Predictions of a model fitted to DFT for possibly hypothetical materials (not simulated directly)

formula	symmetry	method	bulk modulus B_0 [GPa]
CaTi3Au4	C2/m	ML-DFT-r2SCAN	105